Properties predicted by machine learning for possibly hypothetical materials:

Within ML-r²SCAN, hexagonal Y3AgSnS7 in P63 is found to have an atomization energy per atom of 4.87 eV per atom.

Within ML-r²SCAN, monoclinic TmNi3Zn9 in C2/m is found to have an atomization energy per atom of 2.67 eV per atom.

Ga7Al3 in C2/m was studied in ML-r²SCAN, where its atomization energy per atom equals 2.93 eV per atom.

Within ML-r²SCAN, trigonal Li2Au6RhH9 in P-31m is found to have an atomization energy per atom of 2.81 eV per atom.

Within ML-r²SCAN+rVV10, K3Nb2(O2)4 in P1 is found to have an atomization energy per atom of 5.35 eV per atom.

WRhP2 in P63/mmc was studied in ML-r²SCAN, where its atomization energy per atom equals 5.60 eV per atom.

orthorhombic CsZr3Te2 in Cmcm was studied in ML-r²SCAN, where its atomization energy per atom equals 4.46 eV per atom.

CrAl8C7 in R3m was studied in ML-r²SCAN, where its atomization energy per atom equals 5.43 eV per atom.

tetragonal LiMn9HgPd3Pb2 in P4/mmm was studied in ML-r²SCAN, where its atomization energy per atom equals 3.18 eV per atom.

monoclinic K2US2(SeS3)2 in P21/c was studied in ML-r²SCAN, where its atomization energy per atom equals 3.64 eV per atom.

PdSe in P42/mmc was studied in ML-r²SCAN+rVV10, where its atomization energy per atom equals 3.90 eV per atom.

Sr5Ta8Ga3Ge2 in C2/m was studied in ML-r²SCAN, where its atomization energy per atom equals 5.12 eV per atom.

Within ML-r²SCAN, orthorhombic ZnGa8Co6Ge3Rh in Cmc21 is found to have an atomization energy per atom of 3.82 eV per atom.

Within ML-r²SCAN, monoclinic Ga36PN35 in Pm is found to have an atomization energy per atom of 4.42 eV per atom.

Within ML-r²SCAN, orthorhombic Co3V2Se3 in Pmc21 is found to have an atomization energy per atom of 4.29 eV per atom.

Ca2Ag(PO4)2 in P-1 was studied in ML-r²SCAN, where its atomization energy per atom equals 5.36 eV per atom.

Within ML-r²SCAN, Sr6Cu22Ga in Fm-3m is found to have an atomization energy per atom of 3.44 eV per atom.

Within ML-r²SCAN, tetragonal Ta2NiGa2Al3 in P-4m2 is found to have an atomization energy per atom of 4.94 eV per atom.

Mn6CrAs2 in P-62m was studied in ML-r²SCAN, where its atomization energy per atom equals 3.41 eV per atom.

Within ML-r²SCAN, rhombohedral Ti2Al3Fe4Co3 in R3m is found to have an atomization energy per atom of 4.74 eV per atom.

Within ML-r²SCAN, hexagonal PrPd2Mg3 in P6/mmm is found to have an atomization energy per atom of 3.46 eV per atom.

RbBS4O12Cl4 in Cc was studied in ML-r²SCAN, where its atomization energy per atom equals 3.94 eV per atom.

Sc4Re6Au2CN4 in P-6m2 was studied in ML-r²SCAN, where its atomization energy per atom equals 6.51 eV per atom.

HfCrRh in Ima2 was studied in ML-r²SCAN, where its atomization energy per atom equals 5.61 eV per atom.

WAs2O5 in P321 was studied in ML-r²SCAN+rVV10, where its atomization energy per atom equals 5.08 eV per atom.

Within ML-r²SCAN, hexagonal GaB3N4 in P63mc is found to have an atomization energy per atom of 5.94 eV per atom.

Within ML-r²SCAN, tetragonal ThRu2Si2 in P4/nmm is found to have an atomization energy per atom of 6.54 eV per atom.

tetragonal C18H6Br2I2O2 in P42/m was studied in ML-r²SCAN+rVV10, where its atomization energy per atom equals 5.43 eV per atom.

orthorhombic Cr5Rh6Al in Amm2 was studied in ML-r²SCAN, where its atomization energy per atom equals 4.78 eV per atom.

orthorhombic La2O3 (lanthanum oxide) in Pnma was studied in ML-r²SCAN+rVV10, where its atomization energy per atom equals 7.09 eV per atom.

Within ML-r²SCAN, cubic LaBi3O6 in Ia-3 is found to have an atomization energy per atom of 4.62 eV per atom.

Within ML-r²SCAN, rhombohedral Ta2NiAu in R3 is found to have an atomization energy per atom of 6.15 eV per atom.